| crystal | symmetry | system | theory | remark | result |
|---|---|---|---|---|---|
| Ba5Al2Ga3N5O5 | Pm-3m | - | ML-r²SCAN+rVV10 | - | energy of formation -1.83 eV/atom |
| TiSe2 (0001)/Ca2Ge (011) | - | - | ML-r²SCAN+rVV10 with HSE06 band edges | this method failed a lab check | electron barrier 0.68 eV |
| VSn12 (11-24) surface | P6_3/m | - | ML-RPBE | - | adsorption energy of N by RPBE 0.11 eV |
| Ag3Nb in contact with a-ZrO2 | - | - | ML-DFT-r2SCAN | a learned potential made the glass; this method failed a lab check | effective work function 4.00 eV |
| 1T'-MoTe2 (001)/SmSF (001) interface, lattice match 2 | - | - | ML-r²SCAN+rVV10 | this method failed a lab check | work of separation 0.31 J/m² |
| N in the Al matrix (T = 400 K) | - | - | ML-DFT-r2SCAN | - | free energy of segregation to grain boundaries -0.41 eV |
| InGaTe3 | Cc | - | ML-HSEsol | without LO-TO splitting | top optical phonon 228 cm-1 |
| AlSi3Ge3NO16 | Cmmm | - | ML-DFT-r2SCAN | - | mean lattice thermal conductivity with one isotope of each element at 300 K by the Boltzmann equation in r2SCAN 30.7 W/(m K) |
| Pb (111) in contact with MgO (001) | - | - | ML-r²SCAN+rVV10 | this method failed a lab check | work of separation 0.42 J/m² |
| WCo2Zn | I4/mmm | - | ML-DFT-r2SCAN | - | energy of formation 0.11 eV/atom |
| Pd7Se4 (100)/SrV2O6 (001) | - | - | ML-r²SCAN+rVV10 with HSE06 band edges | this method failed a lab check | electron barrier 0.84 eV |
| InGaAs2 | P-4m2 | As on Ga's site | ML-r²SCAN+rVV10 with HSE06 band edges | further charges may be stable | transition level above valence band (+1/0) 0.53 eV |